crystal  symmetry  system  functional  result
Y<sub>2</sub>ZnPdO<sub>6</sub>(0001) surface  R-3  -  an ML model of the study of adsorption in HSE06+D4 (starting from r2SCAN's structures)  adsorption energy of hydrogen from HSE06 with the D4 dispersion correction -1.5 eV
InHf<sub>3</sub>Se<sub>2</sub>(121) surface  Pm  -  ML-DFT (r2SCAN)  O adsorption energy (r2SCAN) -2.7 eV
Ti<sub>33</sub>N<sub>40</sub>(010) surface  P-1  -  ML-RPBE  E<sub>ads</sub>(S) from RPBE -0.7 eV
AgCuMgGeTe<sub>4</sub>(010) surface  Pc  -  an ML model of the study of adsorption in HSE06+D4 (starting from r2SCAN's structures)  adsorption energy of hydrogen from HSE06 with the D4 dispersion correction 0.9 eV
Ti<sub>6</sub>Ta<sub>3</sub>Ge<sub>4</sub>C<sub>6</sub>(11-20) surface  R3m  -  ML-RPBE  E<sub>ads</sub>(N) from RPBE -1.1 eV
Cr3Co  P63/mmc  (10-10) surface  ML-RPBE  E<sub>ads</sub>(N) from RPBE -1.5 eV
LaTaMoO6  Cmmm  (100) surface  ML-RPBE  E<sub>ads</sub>(H) from RPBE 0.1 eV
Sr<sub>3</sub>Cu<sub>2</sub>Sn<sub>2</sub>(001) surface  Immm  -  ML-RPBE  E<sub>ads</sub>(N) from RPBE 0.5 eV